Output of a DFT surrogate for real and hypothetical materials:

crystal, space group, case, functional, remark, result
amorphous 69.3SiO2-15.7La2O3-15Al2O3 (mol%), -, -, ML-DFT-HSE06, a learned potential made the glass, estimated E_g (with band tails) 5.69 eV
W3SnN, Cmcm, (011) surface, ML-DFT-r2SCAN, -, electron work function 4.44 eV